compound & space group & theory & vibrational free energy (1000 K) [meV/atom] \\
\hline
SrCoOS & P4/nmm & ML-r2SCAN meta-GGA & -329 \\
Na2Hf3O7 & P21/m & ML-r2SCAN meta-GGA & -251 \\
YPd & Cmcm & ML-r2SCAN meta-GGA & -486 \\
RbNaTe & Pnma & ML-r²SCAN+rVV10 & -540 \\
SrNi(GeO3)2 & R-3 & ML-r²SCAN+U & -197 \\
Ni3CuGa & Pnma & ML-r2SCAN meta-GGA & -348 \\
PbCr(PO4)2 & C2/m & ML-r²SCAN+U & -176 \\
BaZn4Sn4As6P4 & P1 & ML-r2SCAN meta-GGA & -414 \\